Surrogate-model predictions

compound  symmetry  system  functional  remark  result
α-Al2O3  -  Si on Al's site next to interstitial Fe  estimated HSE06  shallow levels aren't counted  +3/+2 thermodynamic level (from VBM) 2.71 eV
monoclinic HfO2  -  P_Hf substitutional defect directly beside the Fe_i defect  ML-predicted HSE06  shallow levels aren't counted  position of the +5/+4 level above the VBM 0.73 eV
monoclinic ZrO2  P21/c  complex of Cl at a site normally held by O and a single Nb atom replacing Zr at nearest-neighbour separation  ML-predicted HSE06  shallow levels aren't counted  +4/+2 charge-state transition energy above the VBM 0.39 eV
HfZrO4  Pc  Hf on Zr's site next to Mg on Zr's site, an ordered alloy  surrogate HSE06  shallow levels aren't counted  (0/-2) level measured from the valence band maximum 1.14 eV
α-quartz SiO2  P3221  substitutional Te on the O site and a single As atom replacing O on neighbouring sites  surrogate HSE06  shallow levels aren't counted  E(+1/0) − E_VBM 3.43 eV
bulk 2H-MoS2  -  Ge substituting for Mo immediately neighbouring Ni at a site normally held by Mo  ML-HSE06  shallow levels aren't counted  transition level above valence band (0/-1) 0.13 eV
bulk 2H-WSe2  -  Fe substituting for W adjacent to the Sn-on-W substitution  ML-HSE06  shallow levels aren't counted  ε(0/-1) above the valence band maximum 0.34 eV
Ge-I  -  nearest-neighbor pair of a hydrogen interstitial and platinum at a germanium site  ML-estimated HSE06  shallow levels aren't counted  transition level above valence band (0/-1) 0.28 eV
SiGe, ordered as zinc blende (the real alloy is random)  -  C atom occupying a Si site paired with N substituting for Ge  ML-predicted HSE06  shallow levels aren't counted  thermodynamic 0/-1 level above the valence band 0.65 eV
zircon, ZrSiO4  -  complex of a Ga atom occupying a Zr site and P in place of one Si atom  ML-HSE06  shallow levels aren't counted  thermodynamic charge transition level (+1/0) from the valence band 0.38 eV
carbon  Fd-3m  interstitial H neighboring interstitial vanadium  estimated HSE06 hybrid DFT  shallow levels aren't counted  transition level above valence band (0/-1) 5.25 eV
rutile SnO2  -  1NN complex of Ca at a site normally held by Sn with one As atom in place of a host O atom  ML-HSE06  shallow levels aren't counted  position of the +3/+1 level above the VBM 1.67 eV
wurtzite GaN  -  Ti_Ga-Be_i complex  surrogate HSE06  shallow levels aren't counted  ε(+3/+2) referenced to the valence band edge 1.65 eV
4H-SiC  -  O_C substitutional defect adjacent to the Ga_C substitutional defect  estimated HSE06  shallow levels aren't counted  (+2/+1) level measured from the valence band maximum 0.34 eV
wurtzite AlN  -  nearest-neighbor pair of a Sr_Al substitution and a Sr_Al substitution  estimated HSE06  shallow levels aren't counted  0/-1 level, VBM-referenced 1.32 eV
zinc-blende CdTe  F-43m  Cl_Te substitutional defect as a nearest neighbour of P occupying one Cd site  surrogate HSE06  shallow levels aren't counted  (+2/0) level measured from the valence band maximum 0.9 eV
beta-Si3N4  -  Ag_Si-Ag_Si pair  ML-HSE06  shallow levels aren't counted  E(-1/-2) − E_VBM 1.5 eV
alpha-quartz GeO2  P3121  Co interstitial beside F on the O site  estimated HSE06  shallow levels aren't counted  transition level above valence band (+1/0) 3.27 eV
cubic BN  -  Mg-on-B substitution directly beside Sc occupying one B site  ML-estimated HSE06  shallow levels aren't counted  (0/-1) level measured from the valence band maximum 1.15 eV
A-type La2O3  -  Y on La's site next to interstitial Li  surrogate HSE06  shallow levels aren't counted  ε(+1/0) above the valence band maximum 5.04 eV
Si2N2O  Cmc21  complex of a Fe_Si substitution and In at a Si site  ML-estimated HSE06  shallow levels aren't counted  (-2/-3) level measured from the valence band maximum 5.35 eV
In0.5Ga0.5As, with In and Ga in alternate (001) planes (the real alloy is mostly random)  -  Si on the In sublattice and F at a site normally held by As side by side  ML-HSE06  shallow levels aren't counted  transition level above valence band (+1/-1) 0.54 eV
β-Ga2O3  -  S substituting for O and interstitial Na side by side  ML-HSE06  shallow levels aren't counted  ε(+5/+3) − E_V 0.88 eV
c-Si  -  complex of Pt in place of one Si atom and an extra, interstitial Fe atom  estimated HSE06  shallow levels aren't counted  +1/0 level, VBM-referenced 0.46 eV